- orthorhombic calcium fluoride, interstitial F: ML-r2SCAN with HSE06 band edges (remark: further charges may be stable) trap level Et − Ev (+1/0) 1.1 eV
- Mn₂SrK₂Ge₃S₈ [P1̄], Mn on the S site: ML-DD-RSH-CAM (remark: further charges may be stable) trap level Et − Ev (+1/0) 1.7 eV